Task: estimate the ML-r²SCAN+rVV10 result for Fm-3m PbSe(100) on P63mc ZnO(0001)A.
Answer: shortest film–substrate distance 2.31 Å

Task: estimate the ML-r²SCAN+rVV10 result for orthorhombic Ca<sub>2</sub>Cu<sub>9</sub>Au in Imm2.
Answer: mass density 7.86 g/cc

Task: estimate the ML-r2SCAN result for monoclinic Zr<sub>4</sub>Rh<sub>3</sub>Al in Cm.
Answer: hyperbolic spectral bandwidth Δ(ħω) 0.000 eV

Q: What does ML-r²SCAN+rVV10 give for KAtCl4 in I4/mcm?
A: The energy offset of the second conduction band from the first is 0.05 eV.

Task: estimate the ML-r2SCAN result for tetragonal Mn<sub>5</sub>Cu<sub>4</sub>Al in P4/mmm.
Answer: bulk modulus of elasticity 109 GPa

Task: estimate the ML-r2SCAN result for tetragonal Ca<sub>2</sub>Ni<sub>2</sub>Sc<sub>4</sub>P<sub>5</sub> in I4/mmm.
Answer: S-wave velocity V<sub>S</sub> 3.88 km s⁻¹

Task: estimate the ML-r2SCAN result for a-Ca-Hf-Bi-C (24 at.% Hf, 10 at.% Bi and 5 at.% C, balance Ca) (remark: a learned potential made the glass).
Answer: average distance between bonded atoms 3.432 Å

Q: What does ML-r²SCAN+rVV10 give for ScPO<sub>4</sub>(100) covered by CuZn(110)?
A: The film–substrate separation is 2.16 Å.

Task: estimate the ML-r²SCAN+U result for orthorhombic KYNiO<sub>3</sub> in Cmcm.
Answer: electron effective mass along the c axis 9.0 m_e

Task: estimate the ML-r2SCAN result for orthorhombic Rh<sub>5</sub>Sc in Cmmm.
Answer: lowest unscreened intraband plasma energy over electric-field directions 3.97 eV

Task: estimate the ML-r²SCAN+rVV10 result for rhombohedral CsLuTe<sub>2</sub> in R-3m (at 300 K).
Answer: isochoric heat capacity per unit volume 1.09 MJ/(m³ K)

Q: What does ML-r2SCAN give for HfNbCN in P4/mmm?
A: The ħω_p,min is 6.41 eV.

Q: What does ML-r²SCAN+U give for trigonal BaLa<sub>2</sub>VO<sub>6</sub> in P3?
A: The S-wave velocity V<sub>S</sub> is 2.67 km s⁻¹.

Q: What does ML-r2SCAN give for Sc4ZrN2 in R3m?
A: The resistivity × MFP, worst axis is 117 ×10⁻¹⁶ Ω m².

Q: What does ML-r2SCAN give for tetragonal Sr<sub>2</sub>Pd<sub>3</sub>B<sub>4</sub>Sb in P-4m2?
A: The intensity reflection coefficient at 633 nm is 52.1 %.

Task: estimate the ML-r2SCAN result for PtSc6S5 in C2/m.
Answer: wavelength of the reflectance dip 404 nm